K3Ca2US6 (potassium calcium uranium sulfide) [C2/m, monoclinic] / ML-r2SCAN+rVV10 / mean electron mass 7.5 m_e
CeLa3O9 (cerium lanthanum oxide) [P2_12_12_1, orthorhombic] / ML-r2SCAN+U / mean electron mass 43 m_e
ordered Sr0.5Ca0.5Zr0.5Ti0.5O3 [F-43m, cubic] / ML-r²SCAN / mean electron mass 0.71 m_e
CaGa2As2 [P2/m] / ML-r²SCAN / mean electron mass 0.220 m_e